Surrogate-model predictions for known or invented materials (not simulated directly).

ML-HSE06 gives Ag18Ba3Be2La2O17 (P-1) a predicted band-gap energy of 1.97 eV.

ML-HSE06 gives Ca(BF4)F (Pmn21) a predicted band-gap energy of 10.01 eV.

ML-HSE06 gives Na3O3SV (P4_2/mnm) a predicted band-gap energy of 4.14 eV.

ML-G0W0 with spin-orbit coupling gives Ag2S3 (C2/c) a predicted band-gap energy of 1.52 eV.

ML-HSE06 gives C12H24Br4CuN6O8S2 (P-1) a predicted band-gap energy of 3.30 eV.

ML-HSEsol gives I4MnSi2 (I-42m) a predicted band-gap energy of 1.98 eV.

ML-HSEsol predicts that K16S16Se7Tl (Pmm2) has a predicted band-gap energy of 1.06 eV.

ML-HSE06 predicts that As8Ba2S5Sn6Te15 (Pmn2_1) has a predicted band-gap energy of 0.73 eV.

ML-HSE06 predicts that Li8AsCl5 (P-6m2) has a predicted band-gap energy of 2.59 eV.

ML-DD-r²SCANH with spin-orbit coupling predicts that LaRbSe4Si (P2_1) has a predicted band-gap energy of 3.80 eV.

an ML model of an optimally tuned hybrid gives Ba4C3O12Si (P2_1) a predicted band-gap energy of 8.18 eV.

ML-HSE06 predicts that cubic elpasolite Cl6Cs2InK has a predicted band-gap energy of 5.17 eV.

ML-DD-r²SCANH with spin-orbit coupling gives HfS6Te2 (C2/m) a predicted band-gap energy of 1.32 eV.

ML-HSE06 gives H5LaPt (Pbcm) a predicted band-gap energy of 1.01 eV.

ML-HSE06 predicts that AgCo(TeO4)2 (P-1) has a predicted band-gap energy of 1.38 eV.

ML-DD-RSH-CAM gives Li4Ca3YGeAs3 (P1) a predicted band-gap energy of 1.05 eV.